# Output of a DFT surrogate for real and hypothetical materials (not calculations)

## Zn$_2$SiGeP$_3$N in #2
ML-DFT-r2SCAN results
⟨ω$_{ph}$⟩: 307 cm⁻¹

## ordered Hf$_{1.2}$Zr$_{1.8}$Co in #15
ML-DFT-r2SCAN results
cohesion energy: 5.79 eV/atom

## Mg$_{18}$AuFe$_3$In$_6$ in #176
ML-DFT-r2SCAN results
Young's modulus (Y): 69 GPa

## AgHf$_6$ in #148
ML-DFT-r2SCAN results
spectral extent of optical hyperbolicity: 0.000 eV